Rough figures, taken from calculations and perturbed at random

formula & symmetry & case & method & remark & result \\
\hline
monoclinic HfO2 & P21/c & Ta on Hf's site next to interstitial N & approximate HSE06 & Ta_Hf–N_i can rearrange into a lower defect; N_i(-3) can rearrange into a lower defect; the host may rearrange around N_i(-3); N_i can rearrange into a lower defect & E_b (Ta_Hf^{0} + N_i^{3-} → (Ta_Hf-N_i)^{3-}, positive means attraction) 0.53 eV \\
wurtzite AlN & P63mc & Be on Al's site next to Ca on Al's site & approximate HSE06 & - & E_b (Be_Al^{-} + Ca_Al^{-} → (Be_Al-Ca_Al)^{2-}, positive means attraction) -0.42 eV \\
α-Al2O3 & R-3c & C on O's site next to Cl on O's site & approximate HSE06 & - & E_b (neutral pair from neutral constituents, positive means attraction) 5.2 eV \\